Compound & Symmetry & Method & Result \\
\hline
LiAsO$_3$ & Pnna & ML-DFT (r2SCAN) & high-frequency dielectric constant ε$_∞$ 3.36 \\
HoSeO$_3$F & P2$_1$/c & ML-hybrid DFT (HSE06) & high-frequency dielectric constant ε$_∞$ 3.26 \\
RaLaCuO$_5$B & P4bm & ML-hybrid DFT (HSE06) & high-frequency dielectric constant ε$_∞$ 4.09 \\
Bi$_2$Ni$_3$ZnAl$_2$O$_{12}$ & P31c & ML-r2SCAN+U+rVV10 and HSE06 & high-frequency dielectric constant ε$_∞$ 4.82 \\
InSc$_3$S$_6$ & Cm & ML-hybrid DFT (HSE06) & high-frequency dielectric constant ε$_∞$ 6.75 \\
Rb2SnTeS2 & P-1 & ML-DFT (r2SCAN) & ε$_∞$ (r2SCAN) 3.96 \\
ReNa$_5$N$_4$ & Pmmn & ML-r2SCANh & high-frequency dielectric constant ε$_∞$ 3.57 \\
Mo2OS3 & Cm & ML-DFT (r2SCAN) & ε$_∞$ (r2SCAN) 10.8 \\
ordered PbZr$_{0.875}$Ti$_{0.125}$O$_3$ & Pm-3m & ML-PBE0 & high-frequency dielectric constant ε$_∞$ 5.54 \\
NaIO$_3$ & R3c & ML-DFT (r2SCAN) & high-frequency dielectric constant ε$_∞$ 3.37 \\
YRb$_2$IO$_6$ & R-3m & ML-hybrid DFT (HSE06) & high-frequency dielectric constant ε$_∞$ 3.08 \\
Cd$_3$RbHSO$_6$ & P-1 & ML-PBEsol+U & high-frequency dielectric constant ε$_∞$ 3.43 \\
Zn$_2$CaSi$_2$O$_7$ & Cmcm & ML-DFT (r2SCAN) & high-frequency dielectric constant ε$_∞$ 2.83 \\
Cr$_4$O$_3$F$_9$ & C2 & ML-hybrid DFT (HSE06) & high-frequency dielectric constant ε$_∞$ 4.56 \\
Rh$_2$Ge$_3$S$_3$ & R-3 & ML-HSEsol & high-frequency dielectric constant ε$_∞$ 12.5 \\
Ti$_3$Zn$_2$O$_8$ & C2/m & ML-r2SCAN+U and HSE06 & high-frequency dielectric constant ε$_∞$ 4.71 \\
TiBaF$_5$ & C2/c & ML-r2SCAN+U and HSE06 & high-frequency dielectric constant ε$_∞$ 2.13 \\
ordered Mg$_{1.75}$Cd$_{0.25}$Al$_3$Cu$_3$O$_8$ & P-1 & ML-DFT (r2SCAN) & ε$_∞$ (r2SCAN) 4.39 \\
Zn5Te4S & I-4 & ML-hybrid DFT (HSE06) & high-frequency dielectric constant ε$_∞$ 7.00 \\
VAgCs$_2$S$_4$ & Fddd & ML-hybrid DFT (HSE06) & high-frequency dielectric constant ε$_∞$ 3.93 \\
BeHgS$_2$ & I-42d & ML-r2SCAN and r2SCAN+rVV10 & high-frequency dielectric constant ε$_∞$ 6.62 \\
LiNi2MnO4 & Cmmm & ML-PBEsol+U & high-frequency dielectric constant ε$_∞$ 6.41 \\
Na6Ca4UBiSe12 & P-1 & ML-hybrid DFT (HSE06) & high-frequency dielectric constant ε$_∞$ 6.02 \\
VPaP$_2$O$_{10}$ & P2/c & ML-r2SCAN and r2SCAN+rVV10 & high-frequency dielectric constant ε$_∞$ 3.85 \\